Estimates, from a fitted model

# ML-estimated fundamental band gap [eV]; ML-estimated atomic volume [Å³/atom]
Ba0.8Sr1.2ZnWO6 is 3.59, 12.90
Ag2GeS4Zn is 2.54, 21.4
AgCl0.9Br0.1 is 3.02, 21.8
Ba4Cr4GeSe12 is 0.95, 25.6
Zn0.96Cd0.04Se is 2.60, 22.9
LiAgZnS2 (lithium silver zinc sulfide) is 2.59, 18.60
Rb0.06HoAg0.94S2 (rubidium holmium silver sulfide) is 2.48, 22.3
Be0.94Mg0.06O (beryllium magnesium oxide) is 9.55, 7.53
P6_3 NaNd3Si0.25Ge0.75S7 is 2.73, 21.9
Pb0.95Co0.05Br2 (lead cobalt bromide) is 3.33, 30.9
CsHg0.1HoSe3Zn0.9 is 2.46, 29.7
BaZrS0.63Se2.37 is 1.38, 27.2
Nd0.98Pr0.02ClO is 4.62, 18.36
CeN7IO15 is 2.77, 14.79
Sr2CoBr2(SeO)2 is 2.05, 22.9
Cd3BaTe4 (cadmium barium telluride) is 1.73, 33.8
Cd2.55Be0.45Sb2 (cadmium beryllium antimonide) is 0.36, 26.8
Hf0.7Pt0.3O2 (hafnium platinum oxide) is 2.68, 11.44
C2/m As1.9P0.1Te3 is 0.71, 28.3
P1 SrCaIn2Si2N6 is 2.95, 13.51
K2Mg2Se3O12 is 5.11, 14.30
R3c AgGe4As3O12 is 3.55, 14.55
C2/m RbInI3 is 2.11, 43.5
Fm-3m Zr2Cr2O7 is 2.82, 10.71